Machine-learning estimates, not calculations

| Formula | Symmetry | System | Functional | Remark | Result |
|---|---|---|---|---|---|
| 4H-SiC | - | diffusion of interstitial Co, charge state +1 | surrogate hybrid DFT (HSE06) | - | migration barrier 2.26 eV |
| HfO2 | Pca21 | Sr on Hf's site next to Te on O's site | ML-hybrid DFT (HSE06) | shallow levels aren't counted | transition level above valence band (+2/0) 1.69 eV |
| Ge | - | migration of the Si_Ge–V_Ge pair, charge state +2 | ML-estimated hybrid DFT (HSE06) | - | migration barrier 1.49 eV |
| corundum Al2O3 | - | diffusion of interstitial Co, charge state 0 | surrogate DFT (r2SCAN) | - | migration barrier 1.82 eV |
| monoclinic ZrO2 | - | Ba–Fe defect pair (Ba_Zr–Fe_i) | estimated hybrid DFT (HSE06) | - | binding energy (positive if they attract) (between neutral defects) 4.09 eV |
| wurtzite AlN | P63mc | B on Al's site next to interstitial Li | surrogate hybrid DFT (HSE06) | shallow levels aren't counted | transition level above valence band (+1/-1) 5.2 eV |
| wurtzite GaN | P63mc | Hf on Ga's site next to interstitial Be | estimated hybrid DFT (HSE06) | - | binding energy (positive if they attract) (Hf_Ga(+1) + Be_i(+2) + 2 e⁻ → Hf_Ga–Be_i(+1)) -0.18 eV |
| hexagonal La2O3 | No. 164 | Br–O defect pair (Br_O–O_i) | surrogate hybrid DFT (HSE06) | - | binding energy (positive if they attract) (between neutral defects) 2.43 eV |
| InGaZnO4 | No. 10 | Ag–Si defect pair (Ag_Ga–Si_In), an ordered alloy | ML-predicted hybrid DFT (HSE06) | shallow levels aren't counted | transition level above valence band (0/-1) 1.35 eV |
| monoclinic Ga2O3 | - | P–C defect pair (P_O–C_i) | estimated hybrid DFT (HSE06) | - | binding energy (positive if they attract) (Fermi level at mid-gap) 0.91 eV |
| tungstenite (WS2) | No. 194 | Re–Li defect pair (Re_W–Li_i) | estimated hybrid DFT (HSE06) | shallow levels aren't counted | transition level above valence band (+2/+1) 0.52 eV |
| zinc-blende InP | F-43m | Li on In's site next to interstitial O | ML-predicted hybrid DFT (HSE06) | - | binding energy (positive if they attract) (between neutral defects) 0.97 eV |
| ordered ferroelectric Hf0.5Zr0.5O2 | - | diffusion of interstitial Ca, charge state +2 | estimated DFT (r2SCAN) | - | migration barrier 2.12 eV |
| Si | - | Fe–Mn defect pair (Fe_i–Mn_i) | estimated hybrid DFT (HSE06) | - | binding energy (positive if they attract) (Fermi level at mid-gap) 0.46 eV |
| cubic diamond (C) | - | vacancy–Ni defect pair (V_C–Ni_i) | surrogate hybrid DFT (HSE06) | shallow levels aren't counted | transition level above valence band (+1/0) 0.69 eV |
| rhombohedral LaAlO3 | - | diffusion of interstitial Mo, charge state +2 | estimated hybrid DFT (HSE06) | - | migration barrier 1.62 eV |
| rutile SnO2 | - | migration of the Cd_Sn–V_Sn pair, charge state -6 | ML-DFT (r2SCAN) | - | migration barrier 2.22 eV |
| bixbyite In2O3 | No. 206 | Re–In defect pair (Re_In–In_i) | ML-hybrid DFT (HSE06) | - | binding energy (positive if they attract) (Re_In(+1) + In_i(+3) → Re_In–In_i(+4)) -0.79 eV |
| rutile TiO2 | - | Cu–F defect pair (Cu_Ti–F_i) | surrogate hybrid DFT (HSE06) | shallow levels aren't counted | transition level below conduction band (-1/-2) 2.46 eV |